Estimated by a model fitted to DFT

Task: estimate the ML-HSE06 result for Ti migration by the interstitial mechanism in InP (F-43m) (zinc-blende, charge +1).
Answer: migration barrier 1.3 eV

Q: What does ML-r2SCAN give for Re diffusing interstitially in hexagonal carborundum (SiC) (P63mc, hexagonal) (4H, q = -1)?
A: The migration barrier is 2.35 eV.

Task: estimate the estimated HSE06 result for Zr diffusing interstitially in rhombohedral aluminum(III) oxide (Al2O3) (R-3c, rhombohedral) (corundum, q = 0).
Answer: migration barrier 2.28 eV

Task: estimate the ML-estimated r2SCAN result for O migration by the vacancy mechanism in Pt (Fm-3m) (fcc, on Pt's site, paired with a vacancy of Pt).
Answer: migration barrier 0.64 eV

Q: What does ML-predicted r2SCAN give for vanadium diffusing interstitially in monoclinic indium gallium zinc oxide (InGaZnO4) (P2/m, monoclinic) (ordered crystalline, q = +1)?
A: The migration barrier is 0.75 eV.

Task: estimate the ML-r2SCAN result for diffusion of the Cl_Nb-V_Nb complex in columbium (Nb).
Answer: migration barrier 1.15 eV

Task: estimate the estimated r2SCAN result for Sn diffusing interstitially in cubic calcium difluoride (CaF2) (Fm-3m, cubic) (fluorite-type, q = +2).
Answer: migration barrier 1.84 eV

Q: What does ML-estimated r2SCAN give for N migration by the interstitial mechanism in Co (P63/mmc) (hcp)?
A: The migration barrier is 1.12 eV.

Task: estimate the surrogate r2SCAN result for Ge diffusing interstitially in gallium(III) antimonide (GaSb) (q = +2).
Answer: migration barrier 0.99 eV

Task: estimate the estimated HSE06 result for Mg diffusing interstitially in zinc telluride (ZnTe) (q = +2).
Answer: migration barrier 0.74 eV

Q: What does surrogate r2SCAN give for Ni diffusing interstitially in tetragonal zirconium(IV) oxide (ZrO2) (P42/nmc, tetragonal) (tetragonal, q = +1)?
A: The migration barrier is 1.75 eV.

Task: estimate the ML-predicted r2SCAN result for As diffusing interstitially in rhombohedral yttrium oxide fluoride (YOF) (R-3m, rhombohedral) (rhombohedral, q = +3).
Answer: migration barrier 1.83 eV

Q: What does estimated HSE06 give for Fe diffusing interstitially in tetragonal titanium(IV) oxide (TiO2) (I41/amd, tetragonal) (anatase, q = +4)?
A: The migration barrier is 1.01 eV.

Q: What does ML-predicted HSE06 give for Cl diffusing interstitially in gallium mononitride (GaN) (q = +3)?
A: The migration barrier is 1.6 eV.

Task: estimate the ML-predicted r2SCAN result for Ru diffusing interstitially in zinc monoxide (ZnO) (q = +1).
Answer: migration barrier 0.82 eV

Task: estimate the ML-estimated r2SCAN result for Be migration by the interstitial mechanism in BN (F-43m) (zinc-blende, charge +2).
Answer: migration barrier 1.46 eV

Task: estimate the ML-estimated r2SCAN result for diffusion of the Pt_Zr-V_Zr complex in cubic zirconium(III) nitride (ZrN) (Fm-3m, cubic) (rock-salt).
Answer: migration barrier 3.66 eV

Q: What does estimated r2SCAN give for I diffusing interstitially in hexagonal tungsten(IV) sulfide (WS2) (P63/mmc, hexagonal) (bulk 2H, q = +1)?
A: The migration barrier is 0.81 eV.

Task: estimate the ML-estimated r2SCAN result for Re migration by the interstitial mechanism in YF3 (Pnma) (orthorhombic, charge +2).
Answer: migration barrier 1.92 eV

Q: What does ML-HSE06 give for Mn diffusing interstitially in orthorhombic hafnium(IV) oxide (HfO2) (Pca21, orthorhombic) (polar orthorhombic, q = +1)?
A: The migration barrier is 2.44 eV.

Q: What does ML-estimated r2SCAN give for Sb migration by the vacancy mechanism in NiSi (Pnma) (orthorhombic, on Ni's site, paired with a vacancy of Ni)?
A: The migration barrier is 2.42 eV.

Task: estimate the ML-predicted HSE06 result for Pt diffusing interstitially in cubic diindium trioxide (In2O3) (Ia-3, cubic) (bixbyite, q = +4).
Answer: migration barrier 1.87 eV

Q: What does ML-estimated HSE06 give for Mn diffusing interstitially in cubic scandium sesquioxide (Sc2O3) (Ia-3, cubic) (bixbyite, q = +2)?
A: The migration barrier is 1.19 eV.

Task: estimate the ML-HSE06 result for diffusion of the Ti_Cd-V_Cd complex in cadmium(II) telluride (CdTe) (q = 0).
Answer: migration barrier 1.41 eV